Surrogate-model predictions

Formula & Functional & Remark & Result \\
\hline
trigonal ZrTe$_{2}$(0001) on an orthorhombic BaI$_{2}$(001) substrate & estimated r2SCAN+rVV10 & this method failed a lab check: work of separation & interface separation energy 0.23 J/m2 \\
tetragonal TiGa$_{3}$(001) on a β-NaN$_{3}$(01$\bar{1}$2) substrate & estimated r2SCAN+rVV10 & this method failed a lab check: work of separation & interface separation energy 0.83 J/m2 \\
rock-salt KF(100) on a monoclinic HfSe$_{3}$(101) substrate & estimated r2SCAN+rVV10 & - & interface separation energy 0.23 J/m2 \\
rhombohedral Ni$_{3}$C(10$\bar{1}$4) on a trirutile MgSb$_{2}$O$_{6}$(001) substrate & estimated r2SCAN+rVV10 & this method failed a lab check: work of separation & interface separation energy 2.94 J/m2 \\
Hf(0001)–MoO$_{2}$(100) interface & estimated r2SCAN+rVV10 & this method has passed no lab check, and failed one on pairs that react & work of interfacial separation per unit area 3.8 J/m2 \\
rock-salt InTe(100) on a fcc Pt(111) substrate & estimated r2SCAN+rVV10 & - & interface separation energy 2.13 J/m2 \\
fcc Pt(100) on a TiSi2-type RuAl$_{2}$(001) substrate & estimated r2SCAN+rVV10 & this method failed a lab check: work of separation & interface separation energy 4.54 J/m2 \\
bcc Nb(111) on a D0a TaNi$_{3}$(010) substrate & estimated r2SCAN+rVV10 & - & interface separation energy 5 J/m2 \\
body-centered tetragonal In(101) on a tetragonal MoSi$_{2}$(110) substrate & estimated r2SCAN+rVV10 & - & interface separation energy 1.72 J/m2 \\
tetragonal Zr$_{5}$Te$_{4}$(110) on a cubic ScAuSn(110) substrate & estimated r2SCAN+rVV10 & this method failed a lab check: work of separation & interface separation energy 1.31 J/m2 \\
orthorhombic Cr$_{3}$C$_{2}$(100) on a cubic NaCl(100) substrate & estimated r2SCAN+rVV10 & this method failed a lab check: work of separation & interface separation energy 0.61 J/m2 \\
orthorhombic FeB(110) on a fcc Pd(110) substrate & estimated r2SCAN+rVV10 & - & interface separation energy 3.85 J/m2 \\